All results below come from a machine-learned surrogate that estimates what the named method would give; none is a calculation or measurement. Some random noise has been added.

Result for the nearest-neighbour configuration of a single F atom replacing O and the Zr_i defect in β-Ga2O3 (remark: all defects neutral), surrogate HSE06 level, defect-defect binding energy: about -0.9 eV.
For the binding energy (drop in energy from two distant neutral defects to one neutral pair) for a complex of an extra Cr atom between lattice sites and an extra H atom between lattice sites at nearest-neighbour separation in ZnSe, the surrogate HSE06 value is 2.24 eV.
The surrogate HSE06 value of the neutral-pair binding energy for a defect pair in HfZrO4 (Pc) with the P_Hf substitutional defect next to Ti at a site normally held by Hf is about 1.5 eV.
Property: binding energy (energy released when two neutral defects form a neutral pair); system: a complex of Cl at a site normally held by O and Al occupying one Sr site at nearest-neighbour separation in SrTiO3; surrogate HSE06 value: 1.28 eV.
In this work, the binding energy (drop in energy from two distant neutral defects to one neutral pair) for one O atom in an interstitial position next to one Si atom in place of a host Te atom in zinc-blende CdTe at the surrogate HSE06 level is about 2.9 eV.
With the surrogate HSE06 functional, the binding energy (energy released when two neutral defects form a neutral pair) for the nearest-neighbour configuration of Br on the O sublattice and the Na_i defect in In2O3 (Ia-3) works out to -0.3 eV.
In this work, the association energy (energy released on pairing, with all species neutral) for the defect formed when the O monovacancy captures a single Ni interstitial in α-Al2O3 at the surrogate HSE06 level is 4.4 eV.
The short answer is that the surrogate HSE06 binding energy for the Ta_i defect paired with interstitial Ru at nearest-neighbour distance in rutile SnO2 (remark: all defects neutral) is about 0.0 eV.
Surrogate HSE06 defect-defect binding energy for the nearest-neighbour configuration of one Sb atom in place of a host As atom and the Sc interstitial in InGaAs2 (P-4m2) (remark: all defects neutral): 0.23 eV.
In the case of the Ni interstitial and Nb at an interstitial site in adjacent positions in the La2O3 lattice, the pair dissociation energy (energy needed to split the neutral pair into isolated neutral defects) from surrogate HSE06 is 0.91 eV.
This section concerns La at a site normally held by Ga adjacent to an extra Zn atom between lattice sites in wurtzite GaN, whose complex binding energy (sum of the two neutral formation energies minus that of the neutral pair) in surrogate HSE06 is 0.57 eV.
For the Mg_Hf substitutional defect and a vacancy on the Si sublattice on neighbouring sites in HfSiO4, the binding energy (drop in energy from two distant neutral defects to one neutral pair) expected from surrogate HSE06 is 3.08 eV.
The entry for one Sc atom in an interstitial position as a nearest neighbour of the Zn_Zr substitutional defect in ZrO2 (remark: all defects neutral) records the surrogate HSE06 pairwise binding energy as 6.9 eV.
Our surrogate HSE06 estimate of the defect-pair binding energy for the first-neighbour pair formed by C on the In sublattice and a single Co interstitial in InP (F-43m) (remark: all defects neutral) is 2.2 eV.
Within the surrogate HSE06 approximation, the neutral-pair binding energy for Mg substituting for Ge and Ca at a site normally held by Ge side by side in GeO2 (P3121) takes the value about 2.2 eV.
Applied to the nearest-neighbour pair of a single As atom replacing Se and the B_i defect in ZnSe, surrogate HSE06 gives the binding energy (energy released when two neutral defects form a neutral pair) as 3.0 eV.
